Surrogate-model predictions for real and hypothetical materials (not calculations):

With ML-r²SCAN, we obtain for N2 Se7 (P21/m) an estimated electronic band gap of 1.05 eV.